Neural-network predictions for real and hypothetical materials

Compound  Space group  Case  Method  Result
Sr2Ga2O5  Ima2  (010) surface, from the bulk band edges  ML-r²SCAN  ionization potential (IP) 6.05 eV
K2Mn3S4  Ibam, No. 72  -  ML-r2SCAN+rVV10  G 17.9 GPa